## SnTa$_{4}$Ge$_{3}$ (P6$_{3}$/mmc)
ML-DFT (r2SCAN) results
resistivity ρ at 300 K: 56 μΩ cm

## PbPd$_{5}$Si (R-3m)
ML-DFT (r2SCAN) results
resistivity ρ at 300 K: 13.3 μΩ cm

## MgMn3Rh3P4 (P-6m2)
ML-DFT-PBEsol results
resistivity ρ at 300 K: 121 μΩ cm

## InCuGe (P63/mmc)
ML-DFT (r2SCAN) results
resistivity ρ at 300 K: 15.0 μΩ cm

## La$_{3}$Se$_{4}$ (I-43d)
ML-DFT (r2SCAN) results
resistivity ρ at 300 K: 313 μΩ cm

## CdHgPd$_{4}$Y (Cmmm)
ML-DFT (r2SCAN) results
resistivity ρ at 300 K: 9.7 μΩ cm

## Zr$_{4}$Hf$_{2}$Te$_{3}$N$_{4}$ (P4/mmm)
ML-DFT (r2SCAN) results
resistivity ρ at 300 K: 48 μΩ cm

## InRhSc (P1)
ML-DFT (r2SCAN) results
resistivity ρ at 300 K: 67 μΩ cm